Machine-learning estimates, not calculations

With ML-estimated HSE06, we obtain for an O interstitial beside Re substituting for Ga in wurtzite GaN (remark: shallow levels aren't counted) a ε(+3/+2) measured down from the conduction band edge of 2.66 eV.